{"formula": "Pnnm FeP2(001) covered by Fm-3m ZrN(100), fit 3", "xc": "ML-r²SCAN+rVV10", "shortest interatomic distance across the interface [Å]": 2.2}
{"formula": "P63/mmc Tl(10-11) covered by Pm-3m Ba3SnO(111)", "xc": "ML-r²SCAN+rVV10", "shortest interatomic distance across the interface [Å]": 3.2}
{"formula": "Cmcm CaAg(010) covered by Fd-3m TiW(100) [bcc (100)]", "xc": "ML-r²SCAN+rVV10", "shortest interatomic distance across the interface [Å]": 2.8}
{"formula": "Pn-3m Ag2O(100) covered by Pnma SrNbO3(100)", "xc": "ML-r²SCAN+rVV10", "shortest interatomic distance across the interface [Å]": 2.0}
{"formula": "P4/nmm BaZrN2(001) covered by Im-3m W(110)", "xc": "ML-r²SCAN+rVV10", "shortest interatomic distance across the interface [Å]": 2.7}
{"formula": "Pm-3m LaPd3(111) on Fm-3m Li2Te(111)", "xc": "ML-r²SCAN+rVV10", "shortest interatomic distance across the interface [Å]": 2.5}
{"formula": "I-4 ZnAl2Se4(100) covered by Fm-3m AgBr(100)", "xc": "ML-r²SCAN+rVV10", "shortest interatomic distance across the interface [Å]": 2.7}
{"formula": "Pnma NiSi(111) covered by R-3m Y2C(0001)", "xc": "ML-r²SCAN+rVV10", "shortest interatomic distance across the interface [Å]": 2.7}